Estimates, from a fitted model

Lab notebook, p. 12: Sr3Cr2(SiO4)3, ML-estimated transverse sound velocity = 3.89 km/s